Estimates for ideal, clean interfaces

CoGa(110)/ZrC(100) junction / ML-predicted r²SCAN+rVV10 / interface separation energy: 2.15 J/m²
Ir$_{2}$P(110)/KDyS$_{2}$(10-14) junction / ML-predicted r²SCAN+rVV10 (remark: this method failed a lab check: work of separation) / interface separation energy: 1.35 J/m²
P63/mmc WB2(0001) on R-3m B6As(0001) / ML-predicted r²SCAN+rVV10 (remark: this method failed a lab check: work of separation) / interface separation energy: 5.91 J/m²
P63/mmc Ho(10-10) on Cmcm YGe3(010) / ML-predicted r²SCAN+rVV10 / interface separation energy: 3.35 J/m²
hexagonal Co(0001)/Au(111) junction / ML-predicted r²SCAN+rVV10 / interface separation energy: 3.05 J/m²
Cr(100)/Mn$_{2}$Au(001) junction / ML-predicted r²SCAN+rVV10 / interface separation energy: 3.45 J/m²
Cmcm MgTi2O5(001) on Cmc21 Mg2PN3(100) / ML-predicted r²SCAN+rVV10 / interface separation energy: 1.24 J/m²
P63/mmc Ti(0001) on I-42d SiO2(110) / ML-predicted r²SCAN+rVV10 (remark: this method failed a lab check: work of separation) / interface separation energy: 3.08 J/m²
rhenium diboride-type ReB$_{2}$(10−10) with a Sc(0001) overlayer / ML-predicted r²SCAN+rVV10 (remark: this method has passed no lab check, and failed one on pairs that react) / work of interfacial separation per unit area: 5 J/m²
Im-3m Fe(110) on I41md TaP(101) / ML-predicted r²SCAN+rVV10 / interface separation energy: 4.11 J/m²
PdSb$_{2}$(111)/Hf$_{2}$N$_{2}$S(0001) junction / ML-predicted r²SCAN+rVV10 (remark: this method failed a lab check: work of separation) / interface separation energy: 1.27 J/m²
Ca(111)/NbO(110) junction / ML-predicted r²SCAN+rVV10 / interface separation energy: 1.75 J/m²
Sn(100) on BaO-ended BaTiO3(001) (cubic perovskite structure) / ML-predicted r²SCAN+rVV10 (remark: this method failed a lab check: a work of adhesion's change between two substrates) / work of interfacial separation per unit area: 0.51 J/m²
Pm-3m Cu3Au(100) on Fm-3m Co2MnGa(100) / ML-predicted r²SCAN+rVV10 / interface separation energy: 3.7 J/m²
NbIr(110)/SrAl$_{4}$O$_{7}$(110) junction / ML-predicted r²SCAN+rVV10 (remark: this method failed a lab check: work of separation) / interface separation energy: 2.57 J/m²
Cu(111) on Si2N2O(110) (sinoite structure) / ML-predicted r²SCAN+rVV10 (remark: this method failed its lab check) / work of interfacial separation per unit area: 1.67 J/m²
R-3c Ti2O3(11-20) on P4/nmm BaHCl(001) / ML-predicted r²SCAN+rVV10 (remark: this method failed a lab check: work of separation) / interface separation energy: 0.76 J/m²
V$_{2}$AlC(0001)/SrAl$_{4}$O$_{7}$(110) junction / ML-predicted r²SCAN+rVV10 (remark: this method failed a lab check: work of separation) / interface separation energy: 2.24 J/m²
monoclinic MoO$_{2}$(10-1)/TaNi$_{3}$(001) junction / ML-predicted r²SCAN+rVV10 / interface separation energy: 2.2 J/m²
Pm-3m Na3OCl(110) on P42/ncm AuI(001) / ML-predicted r²SCAN+rVV10 / interface separation energy: 0.37 J/m²
Fm-3m Rh(111) on Pm-3m VIr3(110) / ML-predicted r²SCAN+rVV10 / interface separation energy: 5.03 J/m²
MgGeO$_{3}$(11-1)/rhombohedral CuAlO$_{2}$(01-12) junction / ML-predicted r²SCAN+rVV10 / interface separation energy: 0.87 J/m²
HfMo$_{2}$(111)/CdTe(100) junction / ML-predicted r²SCAN+rVV10 (remark: this method failed a lab check: work of separation) / interface separation energy: 2.73 J/m²
Pm-3m NdZn(110) on I41/amd Sn(110) / ML-predicted r²SCAN+rVV10 / interface separation energy: 1.91 J/m²
RbAu(110)/LaInO$_{3}$(001) junction / ML-predicted r²SCAN+rVV10 / interface separation energy: 1 J/m²
Pm-3m HfRu(110) on P63/mmc MoSe2(0001) / ML-predicted r²SCAN+rVV10 (remark: this method failed a lab check: work of separation) / interface separation energy: 1.36 J/m²
BaSe(100)/PdS(001) junction / ML-predicted r²SCAN+rVV10 / interface separation energy: 0.94 J/m²
SrMg(110)/Ta$_{3}$Al$_{2}$C(100) junction / ML-predicted r²SCAN+rVV10 / interface separation energy: 2.31 J/m²
P63/mmc Lu(0001) on Fm-3m LaP(100) / ML-predicted r²SCAN+rVV10 (remark: this method failed a lab check: work of separation) / interface separation energy: 2.02 J/m²
P63/mmc Os(10-11) on Fd-3m C(110) / ML-predicted r²SCAN+rVV10 (remark: this method failed a lab check: work of separation) / interface separation energy: 5.38 J/m²
Pm-3m BaNbO3(111) on Pm-3m RuAl(100) / ML-predicted r²SCAN+rVV10 / interface separation energy: 3.94 J/m²
SrO(100)/CuGaO$_{2}$(01-12) junction / ML-predicted r²SCAN+rVV10 / interface separation energy: 0.83 J/m²